compound  space group  system  theory  remark  result
CuMgPt2O6  #65  -  ML-r2SCAN+U  -  mean phonon frequency 398 cm-1
hexagonal Dy(10-10) on a hexagonal CuScO2(11-20) substrate  -  -  ML-r2SCAN+rVV10 with HSE06 band edges  this method failed a lab check; 4f levels left out  barrier height Φ_Bp 2.5 eV
ZnSnP2  #122  P vacancy (V_P)  ML-DD-RSH-CAM  further charges may be stable  (+/0) level's depth below the conduction band minimum 1.1 eV
Ga6NiAl  #163  -  ML-DFT-r2SCAN  -  universal anisotropy index A^U 0.8
Zr(CH2)2  I41/amd  -  ML-DFT-r2SCAN  -  predicted direct band gap 1.4 eV
ScTlVBr6  #149  -  ML-r2SCAN+rVV10  -  in-plane (ab) electron effective mass 6 m0
NiRhAuIn  #99  -  ML-DFT-r2SCAN  -  inverse volume compressibility 166 GPa
Co7GaGe2  #139  -  ML-DFT-r2SCAN  -  density ρ 8.5 g cm⁻³
AgInSiSe4  #82  temp. 300 K  ML-r2SCAN+rVV10  -  percentage contribution of tunneling to thermal conductivity 3
Ba2PbUO6  #148  -  ML-r2SCAN+rVV10  -  cohesive energy (E_coh) 6.0 eV atom⁻¹
ordered Mg0.375Zn0.375Cd0.25SiO3  #8  -  ML-DFT-r2SCAN  -  largest shear piezoelectric modulus d 5 pC/N
ZnO(10−10)–Sc(0001) interface  -  -  ML-r2SCAN+rVV10  this method failed a lab check  equilibrium contact angle 16 degrees
Tl2PdBr4F2  C2/m  -  ML-r2SCAN+rVV10  -  m_h* (DOS) 1.9 m0
Nb3MnIr2  P4/mmm  -  ML-DFT-r2SCAN  -  electronic density of states N(E_F) with SO coupling 0.7 per eV per atom
Sr2CdSbP  #36  -  ML-r2SCAN+rVV10 shifted to the HSE06 gap  -  long-wavelength refractive index 3.0
La2Nb4SiBiC3  #65  -  ML-DFT-r2SCAN  -  real part of the dielectric function at 633 nm 4
Sr2YCu3O7  #47  -  ML-DFT-r2SCAN  -  Pugh's ductility index (B/G) 2.0
GeAs2S4  #84  -  ML-r2SCAN+rVV10  -  volume 26 Å³ per atom
K2Si3O3N3H  Cmcm  -  ML-r2SCAN + SOC  -  spin-splitting parameter α of the valence band 0.000 eV Å
Ba3Au4Al2  #12  -  ML-DFT-r2SCAN  -  solar-weighted absorptance of an optically thick sample 42 %
FeNb4Pt4  #1  -  ML-DFT-r2SCAN  -  luminous transmittance T_lum for a 10 nm thin film 16 %
PbBi2Po2S2  #166  -  ML-r2SCAN+rVV10  -  vibrational contribution to the free energy at 600 K -255 meV/atom
Ba3AuZn3  Imm2  -  ML-r2SCAN+rVV10  -  cohesive energy (E_coh) 2.5 eV atom⁻¹
BaMg3Al3  #59  -  ML-DFT-r2SCAN  -  colour parameter L* 85